Calculated results with some random noise added

| Compound | System | Method | Remark | Result |
|---|---|---|---|---|
| m-HfO2 | silicon atom occupying a hafnium site beside lanthanum replacing a hafnium atom | approximate HSE06 | - | binding energy (positive if they attract) (La_Hf(-1) + Si_Hf(0) → La_Hf–Si_Hf(-1)) 1.11 eV |
| wurtzite GaN | Ge at a site normally held by Ga in the first coordination shell of an interstitial F atom | approximate HSE06 | F_i can rearrange into a lower defect | binding energy when E_F lies at mid-gap 0.7 eV |